ML estimates for possibly hypothetical materials (not simulated directly):

crystal	space group	system	method	remark	formation energy at the VBM for charge state 0 [eV]
P2TeS6	R3	Cl on S's site, in the growth that favours it most	ML-r²SCAN+rVV10 with HSE06 band edges	further charges may be stable	1.05
ZnMgSe2	I-42d, #122	Se self-interstitial (Se_i), at the allowed chemical potentials that minimize its formation energy	ML-r²SCAN+rVV10 with HSE06 band edges	further charges may be stable	1.72
ZnAg2SiTeS3	Cm, #8	S on the Te site (S_Te), at the allowed chemical potentials that minimize its formation energy	ML-r²SCAN+rVV10 with HSE06 band edges	further charges may be stable	-0.06
Ag7Cd7B7Te2S22	Cc, #9	Li dopant on a Cd site (Li_Cd), at the allowed chemical potentials that minimize its formation energy	ML-r²SCAN with HSE06 band edges	further charges may be stable	0.53
CuYTeS	P21/c, #14	La dopant on an Y site (La_Y), at the allowed chemical potentials that minimize its formation energy	ML-r²SCAN with HSE06 band edges	further charges may be stable	0.18
Ga2SSe2	I41md, #109	vacancy on the Ga sublattice (V_Ga), at the allowed chemical potentials that minimize its formation energy	ML-r²SCAN+rVV10 with HSE06 band edges	further charges may be stable	2.01
BiPO4	P21/m, #11	Tm dopant on a Bi site (Tm_Bi), at the allowed chemical potentials that minimize its formation energy	ML-r²SCAN with HSE06 band edges	further charges may be stable	0.47
SrHgSe2	P-4m2, #115	La dopant on a Sr site (La_Sr), at the allowed chemical potentials that minimize its formation energy	ML-r²SCAN+rVV10 with HSE06 band edges	further charges may be stable	0.40
BS	R-3m, #166	Cl dopant on a S site (Cl_S), at the allowed chemical potentials that minimize its formation energy	ML-r²SCAN+rVV10 with HSE06 band edges	further charges may be stable	3.40
Zn2HgTe3	Cc, #9	Mo dopant on a Zn site (Mo_Zn), at the allowed chemical potentials that minimize its formation energy	ML-r²SCAN with HSE06 band edges	further charges may be stable	2.34
YPO2Se	Cmc21, #36	vacancy on the O sublattice (V_O), at the allowed chemical potentials that minimize its formation energy	ML-r²SCAN with HSE06 band edges	further charges may be stable	1.41
Na3BAs2	C2/c, #15	B on the As site (B_As), at the allowed chemical potentials that minimize its formation energy	ML-r²SCAN+rVV10 with HSE06 band edges	further charges may be stable	3.22
AgFrO	I4/mmm, #139	Fr self-interstitial (Fr_i), at the allowed chemical potentials that minimize its formation energy	ML-r²SCAN+rVV10 with HSE06 band edges	further charges may be stable	2.54
ZnNiO2	Pnma, #62	O self-interstitial (O_i), at the allowed chemical potentials that minimize its formation energy	ML-r²SCAN with HSE06 band edges	further charges may be stable	3.12
beta-AlBaF5	-	La dopant on an Al site (La_Al), at the allowed chemical potentials that minimize its formation energy	ML-r²SCAN with HSE06 band edges	further charges may be stable	2.14
Ni4BeO5	P3m1, #156	vacancy on the Ni sublattice (V_Ni), at the allowed chemical potentials that minimize its formation energy	ML-r²SCAN with HSE06 band edges	further charges may be stable	2.66
HgMg3Te4	P-43m, #215	Cu dopant on a Mg site (Cu_Mg), at the allowed chemical potentials that minimize its formation energy	ML-r²SCAN+rVV10 with HSE06 band edges	further charges may be stable	0.84
Ba2Ge7O16	P-4b2, #117	vanadium dopant on a Ge site, at the allowed chemical potentials that minimize its formation energy	ML-r²SCAN with HSE06 band edges	further charges may be stable	0.43
La2S3	P21/c, #14	La self-interstitial (La_i), at the allowed chemical potentials that minimize its formation energy	ML-r²SCAN with HSE06 band edges	further charges may be stable	3.76
InSbO4	P21/c, #14	Mg dopant on an In site (Mg_In), at the allowed chemical potentials that minimize its formation energy	ML-r²SCAN with HSE06 band edges	further charges may be stable	1.86
AlN	P63mc, #186	Zr dopant on an Al site (Zr_Al), at the allowed chemical potentials that minimize its formation energy	ML-r²SCAN with HSE06 band edges	further charges may be stable	3.37
C2HK5N4	P4/ncc	H on K's site, in the growth that favours it most	ML-r²SCAN with HSE06 band edges	further charges may be stable	1.54
GaInZnO4	Cmcm, #63	Sn dopant on an In site (Sn_In), at the allowed chemical potentials that minimize its formation energy	ML-r²SCAN with HSE06 band edges	further charges may be stable	0.16
tetragonal HfO2	-	F dopant on an O site (F_O), at the allowed chemical potentials that minimize its formation energy	ML-r²SCAN with HSE06 band edges	further charges may be stable	1.11
MoSeS	P63mc, #186	N dopant on a S site (N_S), at the allowed chemical potentials that minimize its formation energy	ML-r²SCAN+rVV10 with HSE06 band edges	further charges may be stable	1.69
MgLa2GeO6	R-3, #148	Zr dopant on a La site (Zr_La), at the allowed chemical potentials that minimize its formation energy	ML-r²SCAN with HSE06 band edges	further charges may be stable	3.70
Bi6TeO12	R-3	F on O's site, in the growth that favours it most	ML-r²SCAN+rVV10 with HSE06 band edges	further charges may be stable	1.30
Zr3CeO8	P-1, #2	vacancy on the Ce sublattice (V_Ce), at the allowed chemical potentials that minimize its formation energy	ML-r²SCAN with HSE06 band edges	further charges may be stable	5.98
BeAg2SiSe2S2	Fmm2, #42	P dopant on a Si site (P_Si), at the allowed chemical potentials that minimize its formation energy	ML-r²SCAN with HSE06 band edges	further charges may be stable	1.53
Cu2HfTe2Se	C2/m	N on Te's site, in the growth that favours it most	ML-r²SCAN with HSE06 band edges	further charges may be stable	2.40
Ga2S3	R-3c, #167	vacancy on the S sublattice (V_S), at the allowed chemical potentials that minimize its formation energy	ML-r²SCAN with HSE06 band edges	further charges may be stable	1.49
CeO2	Fm-3m, #225	N dopant on an O site (N_O), at the allowed chemical potentials that minimize its formation energy	ML-r²SCAN with HSE06 band edges	further charges may be stable	2.91